Neural-network predictions (not simulated directly).

[ML-DFT-r2SCAN] Ca6LaSr5 (Immm): mean atomic volume = 47.4 Å3/atom
[ML-r²SCAN+U] Fe2GeS5 (P-1): net magnetization = 0.000 Bohr magnetons per atom